Surrogate-model predictions

We ran surrogate HSE06 on beryllium at a hafnium site next to the hafnium vacancy in monoclinic HfO2 (P21/c) and found that its binding energy for all-neutral constituents is 1.62 eV.